Estimated by a model fitted to DFT

- monoclinic HfO2, La replacing a Hf atom beside a B atom occupying a Hf site: ML-HSE06 (remark: shallow levels aren't counted) transition level below conduction band (-1/-2) 4.1 eV